Neural-network predictions (not calculations).

compound; symmetry; method; remark; result
YZn(100)/ferroelectric orthorhombic HfO₂(100) junction; -; ML-r2SCAN+rVV10; this method failed a lab check; work of separation 2.30 J/m^2
BaEu(OH)2Br2; P3m1; ML-HSE; -; estimated E_g 2.37 eV